ordered Mo2Si0.5Ge0.5 (P4/mcc, no. 124); ML-r²SCAN; interband ε2 (3 eV): 20.9
ordered LaAu2In0.5Ga1.5 (P-4m2, no. 115); ML-r²SCAN; interband ε2 (3 eV): 9.3
In6ZnCu10 (P-31m, no. 162); ML-r²SCAN; interband ε2 (3 eV): 9.7
Mo3TaN (Pm-3m); ML-r²SCAN; interband ε2 (3 eV): 24.0